The following values are all machine-learning estimates of the named functional's results, rather than calculations or measurements. Some random noise has been added.

With the ML-estimated r2SCAN functional, the relaxed adhesion energy (work per area to split the interface, minimized over which surface keeps the impurity) for the TiN(001)/TaSi2(10-11) (C40 structure) stack with Al at 1/2 monolayer coverage between the layers (remark: not checked against measurements) works out to about 0.6 J/m2.
ML-estimated r2SCAN+rVV10 relaxed work of separation (cost per unit area of detaching the film, with the impurity on the more favourable face) for Co(0001) on Ti-ended PbTiO3(100) (tetragonal perovskite structure) with B at 7.7 atoms per nm² where the two meet (remark: this method failed a lab check: a work of adhesion's change between two substrates): 2.7 J/m2.
If you need the impurity-modified work of separation for Nb(110) bonded to NbO(110) (niobium monoxide structure) with Si impurities at 8.0e14 cm⁻² in between (remark: not checked against measurements), ML-estimated r2SCAN gives 3.31 J/m².
The ML-estimated r2SCAN+rVV10 work of adhesion (energy per area to part the interface into relaxed surfaces, leaving the impurity where the energy is lower) for the interface between Pd(111) and polar orthorhombic hafnia-type HfO2(210) containing N impurities at 7.9e14 cm⁻² (remark: this method failed a lab check: a work of adhesion's change between two substrates) is 0.3 J/m2.
Checked the ML-estimated r2SCAN relaxed adhesion energy (work per area to split the interface, minimized over which surface keeps the impurity) for scheelite-type HfGeO4(001) coated with Ag(001), with 9.4 atoms of F per square nanometre at the boundary (remark: not checked against measurements) and got about 0.8 J/m².
According to ML-estimated r2SCAN, the relaxed adhesion energy (work per area to split the interface, minimized over which surface keeps the impurity) for a film of Au(001) on MoB2(10-14) (rhombohedral MoB2 structure) with an amount of O equivalent to 0.44 ML at the interface (remark: not checked against measurements) equals 0.6 J/m2.
ML-estimated r2SCAN predicts the interfacial work of separation for the interface between Sn(100) and Si-ended 312 MAX-type Ti3SiC2(0001) containing 1.0e15 atoms/cm² of P (remark: not checked against measurements) to be about 0.5 J/m2.
System: Al3Sc(111) on Ta2C(0001) (anti-CdI2 structure) with 10.1 atoms/nm² of N between them (remark: this method has passed no lab check, and failed one on pairs that react); functional: ML-estimated r2SCAN+rVV10; relaxed work of adhesion: about 2.3 J/m2.
We consider HfO2(001) (baddeleyite structure) coated with Ru(0001), with an amount of Cl equivalent to 0.38 ML at the boundary (remark: not checked against measurements), for which the ML-estimated r2SCAN relaxed interfacial work of separation is 0.1 J/m².
In ML-estimated r2SCAN+rVV10, the impurity-modified work of separation associated with the Ag(111)-on-tetragonal zirconia-type HfO2(101) interface carrying 8.9 Zr atoms per square nanometre (remark: this method failed a lab check: a work of adhesion's change between two substrates) is 2.8 J/m2.
Using ML-estimated r2SCAN+rVV10, we find that the work of separation after relaxation for a film of TiAl(101) on baddeleyite-type HfO2(111) with a sheet density of 5.1e14 Cl atoms per cm² at the interface (remark: this method failed a lab check: a work of adhesion's change between two substrates) is 0.4 J/m2.
ML-estimated r2SCAN puts the interfacial work of separation (both surfaces relaxed, impurity retained by the one that binds it more strongly) for Cu(111)/X1 oxyorthosilicate-type La2SiO5(100) with 8.6e14 N atoms per square centimetre between film and substrate (remark: not checked against measurements) at 0.09 J/m².
ML-estimated r2SCAN+rVV10 work of separation (relaxed, with the impurity staying on whichever surface gives the lower energy) for the AgMg(110)/MoB(112) (α-MoB structure) interface with 6.5 C atoms per square nanometre (remark: this method has passed no lab check, and failed one on pairs that react): 2.15 J/m².
